These calculated values have been blurred a little, so none is exact.

If you need the valence band offset of SiO2 with respect to CaCd2Sb2 for trigonal CaCd2Sb2 (10-11) covered by SiO2 (101) (I-42d), approximate r2SCAN+rVV10 with HSE06 band edges gives about -5.27 eV.
The valence band offset of SrCaGe with respect to HoAuSn that approximate r2SCAN+rVV10 with HSE06 band edges assigns to Pnma SrCaGe(100) on F-43m HoAuSn(100) (remark: 4f levels left out) is about -0.3 eV.
For the valence band offset of GeO2 with respect to ZnTiO3 for rhombohedral ZnTiO3 (0001) covered by tetragonal GeO2 (101), the approximate r2SCAN+rVV10 with HSE06 band edges value is about -2.31 eV.
System: cubic Li2O (111) covered by hexagonal CdSe (0001)A; functional: approximate r2SCAN+rVV10 with HSE06 band edges; valence band offset of CdSe with respect to Li2O: about 1.3 eV.
Method: approximate r2SCAN+rVV10 with HSE06 band edges; property: valence band offset of CaIr2P2 with respect to Er2O2Se; structure: trigonal Er2O2Se (0001) covered by trigonal CaIr2P2 (0001) (remark: 4f levels left out); value: 0.50 eV.
Note on hexagonal AlN (10-10) covered by orthorhombic RuSb2 (010): valence band offset of RuSb2 with respect to AlN with approximate r2SCAN+rVV10 with HSE06 band edges is 2.2 eV.
